Rough figures, taken from calculations and perturbed at random

approximate HSE06 gives the Al_Hf-La_Zr pair in Hf0.5Zr0.5O2 in hafnia's polar orthorhombic form, with Hf and Zr in alternate (001) planes (remark: Al_Hf–La_Zr(0) can rearrange into a lower defect; the host may rearrange around Al_Hf–La_Zr(0); Al_Hf–La_Zr can rearrange into a lower defect) a ε(0/-2) above the valence band maximum of 2.21 eV.